ML-r2SCAN+rVV10 shifted to the HSE06 gap predicts that Y4OsCl4 (C2/c) has a linear absorption coefficient (direct transitions, 589 nm) of 15 per μm. ML-r2SCAN+rVV10 shifted to the HSE06 gap gives Fr8H5F3 (R-3m) a linear absorption coefficient (direct transitions, 589 nm) of 0 per μm.